AgMg(110) in contact with lithium metasilicate-type Li$_2$SiO$_3$(100) by ML-r2SCAN+rVV10 with HSE06 band edges -> n-type barrier height 2.42 eV
Re(0001) on SiO2(111) (α-cristobalite structure) by ML-r2SCAN+rVV10 with HSE06 band edges -> n-type barrier height 4.54 eV
Li(110) on Si-ended La2SiO5(010) (X1 oxyorthosilicate structure) by ML-r2SCAN+rVV10 with HSE06 band edges -> n-type barrier height 1.06 eV
W(110) in contact with rutile-type SnO$_2$(110) by ML-r2SCAN+rVV10 with HSE06 band edges -> n-type barrier height -0.35 eV
La(001) in contact with Si-terminated X1 oxyorthosilicate-type La$_2$SiO$_5$(010) by ML-r2SCAN+rVV10 with HSE06 band edges -> n-type barrier height 1.14 eV
Co(0001) in contact with Pb-terminated tetragonal perovskite-type PbTiO$_3$(100) by ML-r2SCAN+rVV10 with HSE06 band edges -> n-type barrier height 1.08 eV
CuAu(101) on HfO2(101) (tetragonal zirconia structure) by ML-r2SCAN+rVV10 with HSE06 band edges -> n-type barrier height 2.52 eV
Os(0001) on CdF2(110) (fluorite structure) by ML-r2SCAN+rVV10 with HSE06 band edges -> n-type barrier height 0.82 eV
CoAl(110) on SrO(110) (rock salt structure) by ML-r2SCAN+rVV10 with HSE06 band edges -> n-type barrier height 1.53 eV
Li(110) on ThO2(110) (fluorite structure) by ML-r2SCAN+rVV10 with HSE06 band edges -> n-type barrier height 1.58 eV
W(110) in contact with orthorhombic perovskite-type LaScO$_3$(010) by ML-r2SCAN+rVV10 with HSE06 band edges -> n-type barrier height 2.29 eV
Pd(111) in contact with SnO2-terminated cubic perovskite-type BaSnO$_3$(001) by ML-r2SCAN+rVV10 with HSE06 band edges -> n-type barrier height 0.60 eV
Ta(110) in contact with scheelite-type SrMoO$_4$(001) by ML-r2SCAN+rVV10 with HSE06 band edges -> n-type barrier height 0.71 eV
TiAl(101) on BaWO4(101) (scheelite structure) by ML-r2SCAN+rVV10 with HSE06 band edges -> n-type barrier height 1.33 eV
Cu(001) in contact with monazite-type LaPO$_4$(001) by ML-r2SCAN+rVV10 with HSE06 band edges -> n-type barrier height 3.05 eV
Cr(110) in contact with rock salt-type LiF(110) by ML-r2SCAN+rVV10 with HSE06 band edges -> n-type barrier height 5.23 eV